{"formula": "monoclinic V₂ZnO₂F₈", "sg": "C2/m", "xc": "ML-r²SCAN+rVV10", "predicted bandgap volume deformation potential αV [eV]": 0.82}
{"formula": "rhombohedral BiCuP₂Se₆", "sg": "R3̄", "xc": "ML-r²SCAN+rVV10", "⟨ωph⟩ [cm⁻¹]": 170}
{"formula": "tetragonal Sr₂Pt₄GeSn₃", "sg": "P4̄m2", "xc": "ML-DFT (r2SCAN)", "smallest eigenvalue of the unscreened plasma frequency tensor [eV]": 2.58}
{"formula": "hexagonal Sn₂Cs₂P₂OF₁₄", "sg": "P6̄m2", "xc": "ML-r²SCAN shifted to the HSE06 gap", "direct absorption edge (α = 1 μm⁻¹) [eV]": 5.74}
{"formula": "monoclinic Zn₂Rh₄Sr₃", "sg": "C2/m", "xc": "ML-DFT (r2SCAN)", "lowest plasmon excitation energy [eV]": 8.5}
{"formula": "rhombohedral W₂NiCa₂Ba₂O₁₂", "sg": "R3̄m", "xc": "ML-r²SCAN+U", "E(next same-spin CB) − E(lowest CB) [eV]": 0.04}
{"formula": "Sr2FeLu3O8", "sg": "P21", "xc": "ML-DFT (r2SCAN)", "energy of the lowest non-ferromagnetic order relative to the ferromagnetic state [meV per magnetic atom]": -31}
{"formula": "trigonal DyCu₂ScO₄", "sg": "P3̄m1", "xc": "ML-DFT (r2SCAN)", "dimensionless Fröhlich coupling strength for electrons": 1.87}
{"formula": "BaZnGa", "sg": "C2/m", "xc": "ML-DFT (r2SCAN)", "lowest plasmon excitation energy [eV]": 10.0}
{"formula": "monoclinic CuGaSe₂O₈", "sg": "C2/m", "xc": "ML-DFT (r2SCAN)", "valence-band Fröhlich constant": 7.3}
{"formula": "CeRu2P2", "sg": "I4/mmm", "xc": "ML-DFT (r2SCAN)", "unscreened Drude plasma energy [eV]": 2.91}
{"formula": "rhombohedral Sc₂Zn₄KNaO₈", "sg": "R3̄m", "xc": "ML-DFT (PBEsol)", "Young's modulus [GPa]": 140}